Surrogate-model predictions.

| formula | space group | method | remark | result |
|---|---|---|---|---|
| orthorhombic MgTe₂O₅ (010)/tetragonal barium orthoplumbate (112) | - | ML-r2SCAN+rVV10 | this method failed a lab check | W_sep 1.26 J/m² |
| La6Sb3As2Te | C2/m | ML-r2SCAN+rVV10 | - | E_form -1.70 eV/atom |
| junction between GaSb₀.₆₈₇₅As₀.₃₁₂₅ and In₀.₃₇₅Al₀.₅₆₂₅Ga₀.₀₆₂₅As on InP(001) | - | ML-HSE06+SOC | this method failed a lab check | CBO (second layer relative to the first layer) -0.01 eV |
| amorphous Fe68Zr18Sc14 | - | ML-r²SCAN | a learned potential made the glass; the modulus is about 15% above a fully relaxed glass's | Young's modulus 99 GPa |